Approximate values from a learned model for materials that may not exist (not calculations):

Calculations on aluminum containing dissolved iron at 750 kelvin with ML-r2SCAN yield a free energy change per solute atom on segregation from the bulk to grain boundaries of -0.35 eV.

Calculations on Li in hcp Co at 600 K with ML-r2SCAN yield a free energy change per solute atom on segregation from the bulk to grain boundaries of -0.20 eV.

Calculations on platinum containing dissolved zirconium at 800 kelvin with ML-r2SCAN yield a free energy change per solute atom on segregation from the bulk to grain boundaries of -0.15 eV.

Calculations on Li in Al at 550 K with ML-r2SCAN yield a free energy change per solute atom on segregation from the bulk to grain boundaries of -0.22 eV.